Rough figures, taken from calculations and perturbed at random.

As for a Zn substitutional on Ga adjacent to a Sb-site vacancy in gallium(III) antimonide (GaSb) (remark: v_Sb can rearrange into a lower defect), the binding energy (positive if they attract) (between neutral defects) with approximate HSE06 comes out at 1.4 eV.
Approximate HSE06 binding energy (positive if they attract) (between neutral defects) for an Al substitutional on Y adjacent to a F substitutional on O in cubic yttrium(III) oxide (Ia-3, cubic): about 0.42 eV.
Q: What is the approximate HSE06 binding energy (positive if they attract) (between neutral defects) for a C substitutional on N adjacent to a P substitutional on Si in beta-trisilicon tetranitride? A: about 3.75 eV.
Q: What is the approximate HSE06 binding energy (positive if they attract) (between neutral defects) for a C substitutional on As adjacent to a C substitutional on As in aluminium arsenide (AlAs)? A: about -1.2 eV.
The approximate HSE06 binding energy (positive if they attract) (between neutral defects) for an Al substitutional on Hf adjacent to a Ba substitutional on Hf in monoclinic hafnium dioxide (P21/c, monoclinic) (remark: the host may rearrange around Al_Hf–Ba_Hf(0); the host may rearrange around Ba_Hf(0)) is 2.4 eV.
According to approximate HSE06, the binding energy (positive if they attract) (between neutral defects) for a Ba substitutional on Hf adjacent to a Sc substitutional on Hf in monoclinic hafnium dioxide (P21/c, monoclinic) (remark: the host may rearrange around Ba_Hf–Sc_Hf(0); the host may rearrange around Ba_Hf(0)) equals about 1.3 eV.
The binding energy (positive if they attract) (between neutral defects) that approximate HSE06 assigns to a N substitutional on O adjacent to the H interstitial in monoclinic zirconium oxide (P21/c, monoclinic) is 4.33 eV.
According to approximate HSE06, the binding energy (positive if they attract) (between neutral defects) for a Se-site vacancy adjacent to the H interstitial in zinc(II) selenide (ZnSe) equals about 1.76 eV.
Next is a C substitutional on Al adjacent to an Y substitutional on Al in α-aluminium oxide, where approximate HSE06 puts the binding energy (positive if they attract) (between neutral defects) at about 0.31 eV.
The approximate HSE06 prediction for the binding energy (positive if they attract) (between neutral defects) of an Al substitutional on Sn adjacent to an O-site vacancy in rutile stannic oxide is about 2.78 eV.
For C on the Si site adjacent to an O substitutional on C in 3C-carborundum (F-43m, cubic), the approximate HSE06 binding energy (positive if they attract) (between neutral defects) is 1.93 eV.
Q: What is the approximate HSE06 binding energy (positive if they attract) (between neutral defects) for a Mg substitutional on Ti adjacent to an O-site vacancy in rutile titania (remark: sensitive to the host's soft mode)? A: 5.31 eV.
